ML estimates (not first-principles results).

Crystal  Symmetry  Functional  v$_{m}$ [km s⁻¹]
Tm$_{6}$Ir$_{2}$Ge  P-62m  ML-r²SCAN  1.7
SrCoSnRh  P-4m2  ML-r²SCAN  2.4
La2IrAg  P21/m  ML-r²SCAN  1.5
Ba$_{2}$GeSe$_{3}$F$_{2}$  Pnma  ML-r²SCAN  2.3
La$_{2}$FeAl$_{4}$  Amm2  ML-r²SCAN  3.2
TiNbMnRh  F-43m  ML-r²SCAN  3.3
Zn6NiCu5  Cmmm  ML-r²SCAN  2.5
Mg$_{2}$SnO$_{3}$  Cc  ML-r2SCAN+U  3.2
Mg$_{3}$Co$_{3}$Ge$_{7}$  Amm2  ML-r²SCAN  3.2
SrMg$_{2}$SnHf  I4mm  ML-r²SCAN  2.7
Sc3Zn3Rh  Imm2  ML-r²SCAN  3.0
RbRh$_{3}$S$_{5}$  C2/m  ML-r²SCAN  3.0
ScGa$_{4}$Hf  C2/m  ML-r²SCAN  2.8
Zr3Ge6Sb2Mo3As4  R-3m  ML-r²SCAN  3.5
Lu6Nb2W7O33  P21/c  ML-r2SCAN+U  3.2
Cr$_{2}$Ru$_{3}$I$_{11}$Cl$_{2}$  P3$_{1}$  ML-r2SCAN+U+rVV10  1.6
YLi$_{6}$Ir$_{8}$  R-3  ML-r²SCAN  2.3
Pt$_{7}$SnCu$_{2}$  I4/mmm  ML-r²SCAN  2.1
URuGe  Pnma  ML-r²SCAN  2.3
TaTiFe$_{12}$C$_{3}$  Pmmm  ML-r²SCAN  3.8
BiSiSe  Cm  ML-r2SCAN+rVV10  1.6
ScSnGa$_{2}$  P4/mmm  ML-r²SCAN  2.1
YNi$_{3}$Al$_{9}$  C2/m  ML-r²SCAN  5.0
Al$_{8}$O$_{7}$Cl$_{8}$  P-1  ML-r²SCAN  3.8